Surrogate-model predictions

Calculations on LaGa2 (0001) on an YB6 (111) substrate with ML-predicted r²SCAN+rVV10 yield a work of separation of 1.82 J/m².

With ML-predicted r²SCAN+rVV10, we obtain for CrO2 (100) on a BaPbO3 (121) substrate (remark: this method failed a lab check: work of separation) a work of separation of 2.39 J/m².

With ML-predicted r²SCAN+rVV10, we obtain for Y3Ge4 (001) on a Sr (10-10) substrate a work of separation of 1.49 J/m².

Calculations on P4/mmm MnPd(110) on P4/nmm LaOF(101) with ML-predicted r²SCAN+rVV10 (remark: this method failed a lab check: work of separation) yield a work of separation of 1.23 J/m².

Calculations on Ta2GaC (0001) on a Hf5Ge3 (10-10) substrate with ML-predicted r²SCAN+rVV10 yield a work of separation of 4.48 J/m².

Calculations on Ta2Se (001) on a ScNi2 (111) substrate with ML-predicted r²SCAN+rVV10 yield a work of separation of 1.37 J/m².

Calculations on ZrC (001) (rock salt type) covered by Cu (001) with ML-predicted r²SCAN+rVV10 (remark: this method has passed no lab check, and failed one on pairs that react) yield a work of separation of 2.45 J/m².

Calculations on rock-salt NbN (100) on a SrMg2N2 (0001) substrate with ML-predicted r²SCAN+rVV10 (remark: this method failed a lab check: work of separation) yield a work of separation of 1.44 J/m².

Calculations on CoSn (0001) on a β-Co (111) substrate with ML-predicted r²SCAN+rVV10 yield a work of separation of 3.87 J/m².

Calculations on WSi2 (101) on a CuFeO2 (01-12) substrate with ML-predicted r²SCAN+rVV10 (remark: this method failed a lab check: work of separation) yield a work of separation of 1.89 J/m².

With ML-predicted r²SCAN+rVV10, we obtain for Imm2 Cu2SnTe3(010) on P21/m Pt6Si5(001) a work of separation of 1.5 J/m².

Calculations on Pt2Si (101) on a Nb3B4 (001) substrate with ML-predicted r²SCAN+rVV10 yield a work of separation of 4.08 J/m².

With ML-predicted r²SCAN+rVV10, we obtain for Ru (10-10) on a MoB (001) substrate a work of separation of 5.32 J/m².

With ML-predicted r²SCAN+rVV10, we obtain for NaCl (001) (rock salt type) covered by CuZn (110) (remark: this method failed a lab check: a work of adhesion's change between two substrates) a work of separation of 0.36 J/m².

Calculations on Pd5B2 (100) on a Mg (10-10) substrate with ML-predicted r²SCAN+rVV10 yield a work of separation of 3.02 J/m².

With ML-predicted r²SCAN+rVV10, we obtain for Co2MnGe (110) on an AcH2 (111) substrate a work of separation of 2.07 J/m².

With ML-predicted r²SCAN+rVV10, we obtain for hexagonal La (0001) on a TaS3 (10-1) substrate a work of separation of 2.58 J/m².

With ML-predicted r²SCAN+rVV10, we obtain for Ti (0001) on a ZrGe2 (021) substrate a work of separation of 3.73 J/m².

Calculations on IrGe4 (10-10) on a Ti3B4 (001) substrate with ML-predicted r²SCAN+rVV10 yield a work of separation of 2.95 J/m².

With ML-predicted r²SCAN+rVV10, we obtain for Fm-3m Yb(111) on Pm-3m SrTiO3(100) (remark: this method failed a lab check: work of separation) a work of separation of 1.98 J/m².

Calculations on Mo5Ge3 (110) on a CoGa (110) substrate with ML-predicted r²SCAN+rVV10 yield a work of separation of 3.32 J/m².

With ML-predicted r²SCAN+rVV10, we obtain for Ta2C (0001) on a TiAlN2 (001) [rock salt (100)] substrate a work of separation of 3.04 J/m².

Calculations on LaRh2 (111) on a V2O5 (001) substrate with ML-predicted r²SCAN+rVV10 (remark: this method failed a lab check: work of separation) yield a work of separation of 2.85 J/m².

With ML-predicted r²SCAN+rVV10, we obtain for Pd5B2 (100) on a SiGe (110) substrate (remark: this method failed a lab check: work of separation) a work of separation of 2.77 J/m².

With ML-predicted r²SCAN+rVV10, we obtain for NiSb (10-10) on a hexagonal C (0001) substrate a work of separation of 0.32 J/m².

With ML-predicted r²SCAN+rVV10, we obtain for RhSi (001) (FeSi type) covered by La (111) (remark: this method has passed no lab check, and failed one on pairs that react) a work of separation of 3.02 J/m².

Calculations on body-centered cubic W (110) on a Na3OCl (110) substrate with ML-predicted r²SCAN+rVV10 (remark: this method failed a lab check: work of separation) yield a work of separation of 0.47 J/m².

With ML-predicted r²SCAN+rVV10, we obtain for I4/mmm Pt2Si(100) on Fd-3m Si(100) (remark: this method failed a lab check: work of separation) a work of separation of 3.17 J/m².

With ML-predicted r²SCAN+rVV10, we obtain for HfC (110) (rock salt type) covered by La (111) (remark: this method has passed no lab check, and failed one on pairs that react) a work of separation of 3.72 J/m².

With ML-predicted r²SCAN+rVV10, we obtain for Mo2B (001) on a Cu3Au (100) substrate a work of separation of 4.51 J/m².

With ML-predicted r²SCAN+rVV10, we obtain for TiSb2 (101) on a RbTmO2 (0001) substrate (remark: this method failed a lab check: work of separation) a work of separation of 0.36 J/m².

With ML-predicted r²SCAN+rVV10, we obtain for Cmc21 Si2N2O(010) on P42/mnm ZnSb2O6(100) a work of separation of 3.33 J/m².